Calculated results with some random noise added

monoclinic HfO2, single Y atom replacing Hf adjacent to N on the O sublattice
functional: approximate HSE06
energy of the +4/+3 transition above the valence band top: 1.22 eV